Crystal & Space group & Case & Functional & Remark & Result \\
\hline
SrAl9ZrO15(BO3) & P6_3/m, hexagonal & - & ML-r2SCAN meta-GGA & - & bulk elastic modulus 214 GPa \\
Na3Dy12TlTe8 & P3m1, trigonal & - & ML-r2SCAN meta-GGA & - & plasma frequency ω_p 1.93 eV \\
BaMgVF6 & P21 & neutral V vacancy, V-rich & ML-r2SCAN+U & - & formation energy E_f 1.78 eV \\
RbNaTe5 & Cm, monoclinic & - & ML-r2SCAN+rVV10 & - & predicted bandgap energy 0.39 eV \\
MgZn3O4 & Pmn2_1, orthorhombic & temperature: 300 & ML-r2SCAN meta-GGA & - & isotopically pure average lattice thermal conductivity at room temperature (r2SCAN, BTE) 29.7 W m⁻¹ K⁻¹ \\
Ga7AlAs8 & F-43m, cubic & Se on the As site (Se_As) & ML-r2SCAN+rVV10 with HSE06 band edges & further charges may be stable & (0/+) thermodynamic transition level above the valence band edge 1.47 eV \\
Sn3MgBi5 & P6_3/mcm, hexagonal & one bismuth and one magnesium atom with their lattice sites swapped, charge: 0 & ML-r2SCAN+rVV10 & - & energy cost of swapping two nearby atoms 0.51 eV \\
KCdCl3 & R-3, rhombohedral & - & ML-r2SCAN+rVV10 & - & effective mass (holes) 7.1 m0 \\
platinum dialuminide/aluminum arsenide (001) metal-semiconductor junction & - & - & ML-r2SCAN meta-GGA & - & specific interface energy γ_i 1.09 J/m² \\
Cr2(PO4)Br & P21/c & at 300 K & ML-r2SCAN+U & - & κ_L (isotopically pure) 2.30 W m⁻¹ K⁻¹ \\
cubic FeCo(110) on a silicon carbide (110) (F-43m) substrate & - & - & ML-r2SCAN+rVV10 with HSE06 band edges & this method failed a lab check & E_c − E_F at the interface 0.57 eV \\
amorphous Si72Ba28 oxynitride with 13% N & - & - & ML-r2SCAN+rVV10 & a learned potential made the glass & ρ 3.51 g/cm3 \\
hexagonal gallium(II) sulfide (0001) deposited on tetragonal zirconia(001), coincidence cell 2 & - & - & ML-r2SCAN+rVV10 with HSE06 band edges & - & barrier height for holes going from GaS to ZrO2 2.76 eV \\
monolayer bismuth oxybromide in contact with palladium(110) & - & - & ML-r2SCAN+rVV10 with HSE06 band edges & this method failed a lab check & E_c − E_F at the interface -0.22 eV \\
AgGaGeS4 & I-4, tetragonal & N on the Ge site (N_Ge) & ML-r2SCAN with HSE06 band edges & further charges may be stable & (−/0) thermodynamic transition level above the valence band edge 1.58 eV \\
Co2As9Te6 & P-62m, hexagonal & neutral Co vacancy (V_Co), Co-rich limit & ML-r2SCAN meta-GGA & - & formation energy E_f 1.36 eV \\
FeSeI & Pmmn, orthorhombic & - & ML-r2SCAN+rVV10 & - & formation energy per atom -0.29 eV/atom \\
Ni(001) on HfC(001) (rock salt structure) & - & - & ML-r2SCAN+rVV10 & this method failed a lab check & work of separation 3.36 J/m² \\
Mg2La on GaP(001) & - & - & ML-r2SCAN meta-GGA & - & specific interface energy γ_i -1.17 J/m² \\
SrPd2Ru & Fm-3m, cubic & - & ML-r2SCAN+rVV10, from the Fermi surface & - & mean free-carrier plasma frequency ω_pl 4.03 eV \\
monolayer hafnium diselenide in contact with tin(101) & - & - & ML-r2SCAN+rVV10 with HSE06 band edges & this method failed a lab check & E_c − E_F at the interface 0.23 eV \\
Tm2CdSi2 & P4/mbm, tetragonal & - & ML-r2SCAN meta-GGA & - & formation energy per atom -0.73 eV/atom \\
Pnma GdAlO3(100) on R-3 ZnPtF6(01-12) & - & - & ML-r2SCAN+rVV10 with HSE06 band edges & 4f levels left out & barrier height for holes going from GdAlO3 to ZnPtF6 0.77 eV \\
tetragonal copper dialuminide (110) on a wurtzite-derived Mg2PN3(100) substrate & - & - & ML-r2SCAN+rVV10 with HSE06 band edges & this method failed a lab check & E_c − E_F at the interface 2.73 eV \\
rhombohedral CaMgC2O6(21-34) on top of α-Cr2O3(01-12) & - & - & ML-r2SCAN+rVV10 & this method failed a lab check & work of separation 1.06 J/m² \\
junction between germanium and AlxGa1−xP (x = 0.3125) on Si(001) & - & - & ML-HSE06 with spin–orbit coupling & this method failed a lab check & barrier height for electrons going from Ge to Al0.3125Ga0.6875P -0.09 eV \\
scandium diboride/gallium arsenide (001) metal-semiconductor junction & - & - & ML-r2SCAN meta-GGA & - & specific interface energy γ_i 0.86 J/m² \\
NaPd3Hg5 & Aem2, orthorhombic & - & ML-r2SCAN meta-GGA & - & plasma frequency ω_p 4.42 eV \\
Ba6Al2Ge3As26 & I-42d, tetragonal & Ba interstitial migration, ion charge: 3, path: the easiest & ML-HSE06 on a learned potential's paths & - & migration energy ΔE_m 0.83 eV \\
Na2GeAs2 & P2/c, monoclinic & - & ML-r2SCAN meta-GGA & - & bulk elastic modulus 27.1 GPa \\
a-Al0.62Si0.28Y0.1O1.64 & - & - & ML-r2SCAN+rVV10 & a learned potential made the glass & elastic modulus 116 GPa \\
ScMg2Au4Zn & R-3m, rhombohedral & (10-11) surface plane & ML-r2SCAN meta-GGA & - & E_vac − E_F 4.10 eV \\